According to ML-r²SCAN, Ba3AgWO6F (P21) has a shear modulus of 27.2 GPa. At the ML-r²SCAN level, monoclinic Fe₃InC (C2/c, No. 15) shows a shear modulus of 71 GPa. According to ML-r²SCAN, Np2O2BrCl (P4mm) has a shear modulus of 33.0 GPa. According to ML-r2SCAN+U, cubic PbUF₆ (Fm-3m, No. 225) has a shear modulus of 16.5 GPa. According to ML-r²SCAN, orthorhombic La₃Mg₂Pd₃Al (Amm2, No. 38) has a shear modulus of 23.5 GPa. At the ML-r²SCAN level, tetragonal Sc₄Al₃Pt (P4/mmm, No. 123) shows a shear modulus of 41.4 GPa. According to ML-r2SCAN+rVV10, tetragonal Ga₃SbAs₂ (I-4m2, No. 119) has a shear modulus of 41.9 GPa. According to ML-r²SCAN, Li4PdZrO6 (Cmcm) has a shear modulus of 65 GPa. According to ML-r²SCAN, monoclinic Cu₂CdO₄ (P2/c, No. 13) has a shear modulus of 30.5 GPa. According to ML-r²SCAN, tetragonal Ir₂Au₃ (I4/mmm, No. 139) has a shear modulus of 48.2 GPa. At the ML-r²SCAN level, Nd2Sr(SO4)2(TeO3)2 (P-1) shows a shear modulus of 25.3 GPa. At the ML-r²SCAN level, Ti2CrGa3Ag6Hg2 (P-3m1) shows a shear modulus of 22.2 GPa. According to ML-r²SCAN, tetragonal LaBiTe (P4/nmm, No. 129) has a shear modulus of 30.7 GPa. At the ML-r²SCAN level, orthorhombic TaNbFeOsSb₂ (Pmm2, No. 25) shows a shear modulus of 88 GPa. At the ML-r²SCAN level, tetragonal Ta₆Tl₃GaSb₄ (I4/m, No. 87) shows a shear modulus of 31.8 GPa. At the ML-r2SCAN+rVV10 level, CdIn2Cl8 (Pc) shows a shear modulus of 6.2 GPa.